Provenance: each value below was estimated by a machine-learned model emulating the named method, and none was calculated or measured. Some random noise has been added.

Property: interstitial trapping energy (energy before capture minus energy after, neutral charge states throughout); system: the complex formed when an interstitial Nb atom joins the S4V cluster in Si (Fd-3m); ML-estimated HSE06 value: 0.73 eV.
The value we adopt for the ML-estimated HSE06 binding energy (cost of moving the two defects far apart, all species neutral) of the 1NN complex of Co on the Ge sublattice with a single Ni interstitial in germanium is 1.5 eV.
Within ML-estimated HSE06, the neutral-pair binding energy for the O interstitial and S occupying one Si site side by side in SiGe (F-43m) comes to about 0.6 eV.
Q: What is the ML-estimated HSE06 defect-pair binding energy for silicon containing Ba on a host lattice site and In at a site normally held by Si as nearest neighbours (remark: all defects neutral)? A: 1.0 eV.
With exchange and correlation described by ML-estimated HSE06, the binding energy of the added interstitial for a vacancy with three Mg on neighbouring lattice sites in Ge (Fd-3m) with the Ag interstitial attached (remark: all defects neutral) is 2.82 eV.
Result for a defect pair in Si with substitutional Mo on the Si site next to a vacancy (remark: all defects neutral), ML-estimated HSE06 level, pair binding energy: 2.6 eV.
For the defect-pair binding energy (all species neutral, positive for attraction) of SiGe, ordered as zinc blende (the real alloy is random) containing one Bi atom in place of a host Si atom and interstitial Co as nearest neighbours, ML-estimated HSE06 yields about 0.5 eV.
